Estimated by a model fitted to DFT

## Zr5Te6(10-10) [P-3m1]/ZrB2(0001) [P6/mmm]
ML-estimated r2SCAN+rVV10 results
ideal work of separation: 2.53 J/m²

## RuAl(100) [Pm-3m]/Ag2BaGeS4(001) [I-42m]
ML-estimated r2SCAN+rVV10 results
remark: this method failed a lab check: work of separation
ideal work of separation: 2.94 J/m²

## Ga(111) [Cmce]/Hf(0001) [P63/mmc]
ML-estimated r2SCAN+rVV10 results
ideal work of separation: 3.29 J/m²

## BaGeO3(001) [P212121]/Ge(111) [Fd-3m]
ML-estimated r2SCAN+rVV10 results
ideal work of separation: 0.67 J/m²

## Cmcm YSi(010) on Fm-3m Pb(100)
ML-estimated r2SCAN+rVV10 results
ideal work of separation: 1.38 J/m²

## SrPd5(10-10) [P6/mmm]/MgV2O6(10-1) [C2/m]
ML-estimated r2SCAN+rVV10 results
remark: this method failed a lab check: work of separation
ideal work of separation: 1.29 J/m²

## IrGe(001) [Pnma]/Ta2O5(100) [C2/c]
ML-estimated r2SCAN+rVV10 results
remark: this method failed a lab check: work of separation
ideal work of separation: 0.84 J/m²

## Ta2N(10-10) [P-31m]/LaPt2(111) [Fd-3m]
ML-estimated r2SCAN+rVV10 results
ideal work of separation: 3.54 J/m²

## SrMg(111) [Pm-3m]/La2GeI2(0001) [R-3m]
ML-estimated r2SCAN+rVV10 results
remark: this method failed a lab check: work of separation
ideal work of separation: 0.56 J/m²

## Zr(10-11) [P63/mmc]/Ba2OTe(001) [P4/nmm]
ML-estimated r2SCAN+rVV10 results
remark: this method failed a lab check: work of separation
ideal work of separation: 0.95 J/m²

## NbIr3(110) [Pm-3m]/KBr(100) [Fm-3m]
ML-estimated r2SCAN+rVV10 results
remark: this method failed a lab check: work of separation
ideal work of separation: 0.71 J/m²

## NbAs2(20-1) [C2/m]/PtSn(10-10) [P63/mmc]
ML-estimated r2SCAN+rVV10 results
ideal work of separation: 1.56 J/m²

## NbP(001) [I41md]/AgCd2GaS4(100) [Pmn21]
ML-estimated r2SCAN+rVV10 results
remark: this method failed a lab check: work of separation
ideal work of separation: 2.54 J/m²

## RuO2(101) [P42/mnm]/LiZn(111) [Fd-3m]
ML-estimated r2SCAN+rVV10 results
ideal work of separation: 2.2 J/m²

## Os(0001) on a Ta-terminated TaN(0001) (tungsten carbide type) substrate
ML-estimated r2SCAN+rVV10 results
remark: this method has passed no lab check, and failed one on pairs that react
ideal work of separation: 6.7 J/m²

## Pm-3m Ti3AlC(100) on R-3m PdCoO2(01-12)
ML-estimated r2SCAN+rVV10 results
ideal work of separation: 3.56 J/m²

## TiSe2(0001) [P-3m1]/Ti5Se4(110) [I4/m]
ML-estimated r2SCAN+rVV10 results
ideal work of separation: 0.75 J/m²

## Cu(100) [Fm-3m]/Ni3B(001) [Pnma]
ML-estimated r2SCAN+rVV10 results
ideal work of separation: 3.99 J/m²

## PtGe2(110) [Pnnm]/AlPO4(0001) [P3121]
ML-estimated r2SCAN+rVV10 results
remark: this method failed a lab check: work of separation
ideal work of separation: 0.92 J/m²

## Fm-3m Co(111) on Pm-3m Cu3Au(100)
ML-estimated r2SCAN+rVV10 results
ideal work of separation: 3.57 J/m²

## BaSnO3(110) [Pm-3m]/CuI(110) [F-43m]
ML-estimated r2SCAN+rVV10 results
ideal work of separation: 0.99 J/m²

## La2Zr2O7(110) [Fd-3m]/Cu2SnS3(010) [Cc]
ML-estimated r2SCAN+rVV10 results
ideal work of separation: 0.97 J/m²

## Co(10-10) [P63/mmc]/Ag3Sn(001) [Pmmn]
ML-estimated r2SCAN+rVV10 results
ideal work of separation: 2.5 J/m²

## SrHg(110) [Pm-3m]/MgF2(100) [P42/mnm]
ML-estimated r2SCAN+rVV10 results
remark: this method failed a lab check: work of separation
ideal work of separation: 0.52 J/m²

## Cu(111) [Fm-3m]/YNiBi(100) [F-43m]
ML-estimated r2SCAN+rVV10 results
remark: this method failed a lab check: work of separation
ideal work of separation: 2.13 J/m²

## Ti3AlN(110) [Pm-3m]/VNi3(001) [I4/mmm]
ML-estimated r2SCAN+rVV10 results
ideal work of separation: 4.55 J/m²

## TiSb2(110) [I4/mcm]/HfIr3(100) [Pm-3m]
ML-estimated r2SCAN+rVV10 results
ideal work of separation: 3.65 J/m²

## VRh3(100) [Pm-3m]/ZrO2(100) [Pca21]
ML-estimated r2SCAN+rVV10 results
remark: this method failed a lab check: work of separation
ideal work of separation: 2.83 J/m²

## Fd-3m Si(110) on P-43m Cu3TaS4(110)
ML-estimated r2SCAN+rVV10 results
ideal work of separation: 1.12 J/m²

## Pbcn FeAl3Si2(100) on Pnnm InS(010)
ML-estimated r2SCAN+rVV10 results
remark: this method failed a lab check: work of separation
ideal work of separation: 1.3 J/m²

## MgCu2(110) [Fd-3m]/W(110) [Pm-3n]
ML-estimated r2SCAN+rVV10 results
ideal work of separation: 4.64 J/m²

## Zr3AlN(021) [Cmcm]/SrGeTeO6(11-20) [P312]
ML-estimated r2SCAN+rVV10 results
remark: this method failed a lab check: work of separation
ideal work of separation: 4.3 J/m²